Estimates, from a fitted model

Assume the ML-estimated band gap E_g of C0.7B0.3 is 0.60 eV.